Every entry in this file is a machine-learned estimate of what the listed functional would return, not a calculated or measured result. Some random noise has been added.

In the ML-r2SCAN description of P occupying one Si site in the interfacial region of Pd2B/Si(001) (remark: an idealized interface), the segregation energy is -0.8 eV.
The ML-HSE06 value of the stepwise interstitial binding energy for Au at an interstitial site attached to the Be3V cluster in germanium (remark: all defects neutral) is 4.35 eV.
As for the La(001)/Hf-ended orthorhombic perovskite-type SrHfO3(101) stack with C impurities at 5.3e14 cm⁻² between the layers (remark: not checked against measurements), the film-substrate work of separation (including relaxation, with the impurity remaining on the surface where it is more stable) with ML-r2SCAN comes out at about 1.6 J/m².
The short answer is that the ML-r2SCAN work of adhesion (energy per area to part the interface into relaxed surfaces, leaving the impurity where the energy is lower) for rutile-type ZnF2(110) coated with CuAu(101), with B at an areal density of 8.1 nm^-2 at the boundary (remark: not checked against measurements) is 0.4 J/m².
At the ML-r2SCAN+rVV10 level, the separation energy per unit area (after relaxation, impurity kept on the side that minimizes the energy) for Ag(001) on baddeleyite-type ZrO2(-111) with Mg at 0.50 monolayer coverage where the two meet (remark: this method failed a lab check: a work of adhesion's change between two substrates) is 1.2 J/m2.
System: Ba substituting for Al in the first coordination shell of substitutional Br on the As site in AlAs (F-43m); functional: ML-HSE06; pairing energy (isolated neutral defects minus neutral pair, positive if bound): 2.89 eV.
When Ga on the Si sublattice located at the Si3Ge(001)/amorphous Al2O3 boundary (remark: an idealized interface; a learned potential made the glass) is treated with ML-r2SCAN, the best-site segregation energy is about 0.3 eV.
The table lists the ML-HSE06 neutral-state binding energy for substitutional Sr on the Hf site and Si substituting for O in adjacent positions in the Hf0.5Zr0.5O2 in hafnia's polar orthorhombic form, with Hf and Zr in alternate (001) planes lattice as 3.2 eV.
ML-r2SCAN+rVV10 predicts the relaxed work of separation (cost per unit area of detaching the film, with the impurity on the more favourable face) for an overlayer of Ru(0001) on TaB(111) (CrB structure) with 8.2e14 O atoms per square centimetre at the buried interface (remark: this method has passed no lab check, and failed one on pairs that react) to be 1.3 J/m².
The ML-HSE06 value of the neutral binding energy (referenced to the two isolated neutral defects, positive if pairing is favoured) for hafnon, HfSiO4 containing Ba substituting for Hf and a vacant Hf site as nearest neighbours is 1.7 eV.
